Crystal, Symmetry, System, Method, Remark, Result
"lithium chloride (100)/magnesium telluride (10-10) interface, coincidence cell 2", -, -, ML-r2SCAN+rVV10 with HSE06 band edges, -, valence-band offset (LiCl minus MgTe) -2.9 eV
scandium copper arsenide (ScCuAs2), Fm-3m, (111)-oriented surface, ML-r²SCAN, -, γ_surf 0.6 J/m2
indium phosphide (InP), F-43m, phosphorus-site oxygen (O_P), ML-r2SCAN+rVV10 with HSE06 band edges, further charges may be stable, transition level ε(+1/0) measured from the VBM 1.1 eV
Al1 Ge3 Sr2, Fmmm, -, ML-r²SCAN, -, formation enthalpy -0.5 eV/atom
amorphous Si61Al24Ca15 oxide, -, -, ML-r2SCAN+rVV10, a learned potential made the glass, mass density (ρ) 2.5 g/cm3
PtIn2Se5, I41, -, ML-HSE06, -, predicted VBM–CBM gap 1.5 eV
melt-quenched amorphous Si0.91Ti0.05Ca0.04O1.22N0.5, -, -, ML-r2SCAN+rVV10, a learned potential made the glass, energy of formation -2.4 eV/atom
cadmium (0001) deposited on sodium tantalate (010) (orthorhombic perovskite structure), -, -, ML-r2SCAN+rVV10 with HSE06 band edges, -, Schottky barrier Φn 0.5 eV